Formula	Space group	Case	Functional	Formation energy E$_{f}$ [eV]
Th2Mg3ZnGa6	P4/mmm	neutral Ga vacancy, Ga-rich	ML-r²SCAN	0.85